# Output of a DFT surrogate (not simulated directly)

[ML-r2SCAN+rVV10] film of Re(0001) on BN(0001) (layered boron nitride structure) (remark: this method failed a lab check): ideal work of separation = 0.62 J m⁻²
[ML-r2SCAN+rVV10] monolayer Sb2Te3 on Nb(110): unrelaxed separation energy per unit area = 3.68 J m⁻²